Estimates, from a fitted model

ML-estimated band gap energy [eV]:
Pt₀.₈Sn₁.₂O₄, 2.39
Mg₀.₂Sr₀.₈O, 5.39
YbKCs₂I₆, 2.38
W₃ZrO₈, 1.25
V₄Ba₂S₃O₁₈ [C2/c, no. 15], 2.05
SrZrEr₀.₀₀₀₁O₂.₉₉₉₉, 5.60
RuK₂O₃, 0.68
Al₀.₉C₀.₁N, 5.48